At the ML-r²SCAN+rVV10 level, Cd2SiTe4 [I-4] shows a shear modulus of 16.7 GPa. According to ML-r²SCAN+rVV10, C10H10O7 [P-1, #2] has a mean electron mass of 6.6 electron masses. According to ML-r²SCAN+rVV10 with HSE06 band edges, the tetragonal SrS2(112)/tetragonal GeO2(110) interface has a valence offset (film less substrate) of 3.20 eV. According to ML-HSE, LaBi2NbO7 [C2] has an electronic permittivity of 4.94. According to ML-r²SCAN+rVV10 with HSE06 band edges, Fm-3m NaCl(100) on 4H SiC(10-10) has a valence offset (film less substrate) of -2.68 eV. At the ML-r²SCAN level, Ge1 La2 Mo1 O8 [I-4, #82] (remark: without LO-TO splitting) shows a top optical phonon of 853 cm⁻¹. At the ML-HSE level, B2 C4 Mn23 [P63, #173] shows a predicted band gap of 0.00 eV. At the ML-r²SCAN level, amorphous Al16.4Y14.9Te4.2Ta2.7O61.9 (remark: a learned potential made the glass) shows a formation energy of -3.18 eV/atom. At the ML-r²SCAN level, MgCrPt6 [P4/mmm] shows a shear modulus of 94 GPa. According to an ML model of a dielectric-dependent hybrid + spin-orbit coupling, LaAl0.75Y0.25O3/PbTiO3 on NdScO3(001) (remark: this method failed a lab check) has an electron barrier from the first layer into the second of -2.72 eV. At the ML-RPBE level, a (101) slab of Mn3 S1 Sb1 [Pnma, #62] shows an adsorption energy of OH by RPBE of -0.71 eV. At the ML-r²SCAN+rVV10 level, C8H18Cl4W2O4Pt [P21/c] shows a hole mass of 12.8 m_e. At the ML-RPBE level, a (001) slab of Al14 Si1 Ti1 [C2/m, #12] shows an adsorption energy of C by RPBE of 2.44 eV. According to ML-r²SCAN+rVV10 with HSE06 band edges, the RhTe2/monolayer MoS2 contact (remark: this method failed a lab check) has an electron barrier of 0.81 eV. At the ML-RPBE level, a (010) slab of As1 Rh2 Sr1 U1 [Cmcm, #63] shows an adsorption energy of CO by RPBE of -1.17 eV. According to ML-r²SCAN with HSE06 band edges, HfNi2Si2 on an InP(100) substrate (remark: this method failed a lab check) has an electron barrier of 0.42 eV. At the ML-r²SCAN level, Sr3Nb on top of amorphous ZrO2 (remark: a learned potential made the glass; this method failed a lab check) shows an effective work function of 3.54 eV. At the ML-r²SCAN+rVV10 level, the ZrSiSe/monolayer WS2 contact shows a unrelaxed work of separation of 0.30 J/m². At the ML-r²SCAN+rVV10 level, Ag1 Ca1 Lu1 Te3 [P21/m, #11] shows a bulk modulus of 41.4 GPa. At the ML-r²SCAN level, Ga2 Mo3 N10 W3 [Pnma, #62] shows a plasma frequency of 1.53 eV. At the ML-r²SCAN with HSE06 band edges level, CuAl on a CdSe(0001) substrate (remark: this method failed a lab check) shows an electron barrier of -0.32 eV. According to ML-r²SCAN, La4PtCu2Si3HBr [R3m] has a predicted band gap of 0.00 eV. At the ML-r²SCAN level, a (010) slab of Er2 Ga3 Rh1 [Cm, #8] shows a work function of 4.00 eV. According to ML-r²SCAN, Ca6Sc5B5Pb4O30 [Fmmm] has an electronic permittivity of 4.38.